Neural-network predictions for possibly hypothetical materials:

ML-r2SCAN run on tetragonal Au1 C2 Rb1 [No. 123], (001) face, from the bulk band edges finished: electron affinity (EA) = 1.70 eV
ML-HSE06 run on Mg2TeSe5 [Cm], (10-1) surface, from the bulk band edges finished: electron affinity (EA) = 4.67 eV
ML-HSE06 run on AgAuSe4 [P21/m], (10-1) surface, from the bulk band edges finished: electron affinity (EA) = 4.89 eV
ML-HSE06 run on monoclinic O6 P2 Ra1 [No. 14], (011) face, from the bulk band edges finished: electron affinity (EA) = 0.91 eV